amorphous (Al2O3)0.22(MgO)0.415(SiO2)0.366
functional: ML-DFT (r2SCAN)
remark: a learned potential made the glass
formation energy: -3.00 eV/atom